However they are worded, all statements below give machine-learned estimates of the named method's results, not calculations or measurements. Some random noise has been added.

For reference, the surrogate DFT-r2SCAN interfacial dopant segregation energy for substitutional B on the Si site where Ti2Pd meets Si(110) (remark: an idealized interface) is -1.0 eV.
Here the complex binding energy (positive = bound) for neutral pair from neutral constituents for N on O's site next to interstitial Fe in HfSiO4 (I41/amd) is given by surrogate DFT-HSE06 as 5.0 eV.
Using surrogate DFT-HSE06, we find that the binding energy (positive if they attract) (between neutral defects) for Cd on Si's site next to Mo on Si's site in diamond cubic Si (Fd-3m) is about 0.16 eV.
Our surrogate DFT-r2SCAN estimate of the segregation energy (minimum dopant energy over interface sites minus its energy within the semiconductor) for an interface between HfOs and Si(110) containing F at an interstitial site (remark: an idealized interface) is -1.8 eV.
System: W(110)/Ta2B(101) (CuAl2 structure) with 10.3 atoms of Mn per square nanometre between film and substrate (remark: not checked against measurements); functional: surrogate DFT-r2SCAN; relaxed work of adhesion: 5.17 J/m^2.
For reference, the surrogate DFT-HSE06 binding energy (energy released on pairing) for neutral pair from neutral constituents for the Te_O-Pd_i complex in rutile titania (P42/mnm, no. 136) is -0.2 eV.
The surrogate DFT-HSE06 result for the binding energy (positive if they attract) (between neutral defects) of a chlorine dopant on a nitrogen site adjacent to the copper interstitial in c-BN is 1.0 eV.
Property: association energy for neutral defects (positive means attraction); system: a Co–Sn defect pair (Co_{i}–Sn_{Ge}) in diamond-cubic germanium; surrogate DFT-HSE06 value: 0.21 eV.
